Estimates for ideal, clean interfaces

| Crystal | Method | Remark | Interfacial work of separation [J/m²] |
|---|---|---|---|
| Mo2N (001) on PbTe (100) | ML-r2SCAN+rVV10 | this method failed a lab check: work of separation | 1.25 |
| SrGa4 (112) on cubic GaN (100) | ML-r2SCAN+rVV10 | this method failed a lab check: work of separation | 3.1 |
| TiAl3 (001) on TaN (10-11) (P-62m) | ML-r2SCAN+rVV10 | - | 3.6 |
| ScB2 (0001) on NbBO4 (100) | ML-r2SCAN+rVV10 | this method failed a lab check: work of separation | 3.51 |
| Bi2Te3 (0001) on ZnGeO3 (0001) | ML-r2SCAN+rVV10 | - | 0.39 |
| MoB2 (10-14) on YIr2 (111) | ML-r2SCAN+rVV10 | - | 3.56 |
| Pt2Si (112) on TaNi2 (001) | ML-r2SCAN+rVV10 | - | 3.81 |
| I4/mcm Mo2B(101) on I4/mmm ZrH2(101) | ML-r2SCAN+rVV10 | - | 3.34 |
| R-3m TlBiS2(0001) on Fm-3m NaBr(100) | ML-r2SCAN+rVV10 | - | 0.19 |
| TiN (100) on TaRuSb (100) | ML-r2SCAN+rVV10 | this method failed a lab check: work of separation | 2.08 |
| SrHg (110) on ZrSe3 (001) | ML-r2SCAN+rVV10 | this method failed a lab check: work of separation | 1.67 |
| Fm-3m ScS(100) on P63/mmc Ru(10-10) | ML-r2SCAN+rVV10 | - | 2.79 |
| Pnma Ni2Si(100) on I-42m Zr3GeO8(001) | ML-r2SCAN+rVV10 | this method failed a lab check: work of separation | 1.67 |
| ZrS (001) on PrHg (111) | ML-r2SCAN+rVV10 | - | 1.07 |
| cubic C (100) on SrMg2Sb2 (10-11) | ML-r2SCAN+rVV10 | - | 1.42 |
| Fm-3m Cu(100) on I41/amd Sn(100) | ML-r2SCAN+rVV10 | - | 2.07 |
| Pm-3m TbMg(100) on P63/mmc NiSb(10-11) | ML-r2SCAN+rVV10 | - | 3.25 |
| Pm-3m TiIr3(111) on P63/mmc Re(0001) | ML-r2SCAN+rVV10 | - | 6.4 |
| ZrW2 (100) on ScSe (100) | ML-r2SCAN+rVV10 | - | 2.85 |
| Au (111) on NiSi2 (110) | ML-r2SCAN+rVV10 | - | 2.27 |
| NiS (11-20) on CuMnAs (001) | ML-r2SCAN+rVV10 | - | 2.21 |
| I4/mcm Mo5Ge3(101) on P-3m1 ZrS2(0001) | ML-r2SCAN+rVV10 | this method failed a lab check: work of separation | 1.37 |
| interface between Ag (001) and Zr-terminated SrZrO3 (010) (orthorhombic perovskite type) | ML-r2SCAN+rVV10 | this method failed a lab check: a work of adhesion's change between two substrates | 0.93 |
| NiB (010) on ErMg (111) | ML-r2SCAN+rVV10 | - | 3.03 |